Throughout this document, values are a machine-learned model's estimates of what the named functional would produce, not calculations or measurements. Some random noise has been added.

If you need the segregation energy (negative when the best interface site is more stable than a site inside the semiconductor) for V2B3 on Si(001) with the Ti interstitial at the interface (remark: an idealized interface), ML-predicted DFT (r2SCAN) gives -2.9 eV.
For the Ni_i–O_Si complex in zinc-blende Si0.5Ge0.5 (F-43m, no. 216, ordered mixed crystal), the binding energy (neutral pair from neutral constituents, energy cost of separating the pair) at the ML-predicted hybrid DFT (HSE06) level of theory is about 1.4 eV.
For reference, the ML-predicted DFT (r2SCAN) interfacial dopant segregation energy for interstitial Al at the interface of ScNi5 on SiGe(110) (remark: an idealized interface) is -2.5 eV.
According to ML-predicted DFT (r2SCAN), the work of separation (relaxed separated slabs minus the joined interface, per unit area, with the impurity on its preferred side) for a film of Fe(110) on rock salt-structured NaCl(110) with O impurities at 1.1e15 cm⁻² at the interface (remark: not checked against measurements) equals 0.1 J m-2.
Question: For an interstitial C atom at the plane of contact between Ir2Si and Ge(111) (remark: an idealized interface), what is the solute segregation energy (energy with the dopant at its preferred interface site less that with it in the semiconductor) in ML-predicted DFT (r2SCAN)? Answer: -2.2 eV.
For the relaxed adhesion energy (work per area to split the interface, minimized over which surface keeps the impurity) of the Nb(110)/TiO2-ended cubic perovskite-structured BaTiO3(001) stack with an amount of S equivalent to 0.75 ML between the layers (remark: not checked against measurements), ML-predicted DFT (r2SCAN) yields 0.1 J m-2.
If ML-predicted r²SCAN+rVV10 is used for Ir(001)/bismite-structured Bi2O3(010) with 4.1 atoms of Cl per square nanometre between film and substrate (remark: this method failed a lab check: a work of adhesion's change between two substrates), the resulting interfacial work of separation (both surfaces relaxed, impurity retained by the one that binds it more strongly) is about 0.2 J m-2.
Within ML-predicted hybrid DFT (HSE06), the binding energy E$_{b}$ for neutral pair from neutral constituents (energy released on pairing) for the carbon-gallium pair (CSi–GaSi) in zinc blende Si$_{0.5}$Ge$_{0.5}$ (F$\bar{4}$3m, #216, compositionally ordered alloy) comes to about 0.0 eV.
Applied to the B_i defect located at the Si(001)/CaGe (CrB type) boundary (remark: an idealized interface), ML-predicted DFT (r2SCAN) gives the segregation energy (minimum dopant energy over interface sites minus its energy within the semiconductor) as -2.6 eV.
We report the ML-predicted DFT (r2SCAN) work of adhesion (energy per area to part the interface into relaxed surfaces, leaving the impurity where the energy is lower) for an overlayer of Bi(0001) on wurtzite-structured GaN(10-10) with H at 9.9 atoms per nm² at the buried interface (remark: not checked against measurements) as 0.2 J m-2.
We consider a single Sn atom replacing Si at an interface site in the a-HfO2/Si(001) stack (remark: an idealized interface; a learned potential made the glass), for which the ML-predicted DFT (r2SCAN) solute segregation energy (energy with the dopant at its preferred interface site less that with it in the semiconductor) is 0.04 eV.
Entry for the Ti_{Ge}–W_{Ge} complex in diamond-cubic germanium: ML-predicted hybrid DFT (HSE06) association energy (> 0 is attractive) for neutral pair from neutral constituents = about 0.9 eV.
The predicted interfacial segregation energy (energy at the preferred interface site, taking the semiconductor interior as zero) for the Al-on-Si substitution at the interface that Si(110) forms with Mo2C (remark: an idealized interface), using ML-predicted DFT (r2SCAN), is about -1.1 eV.
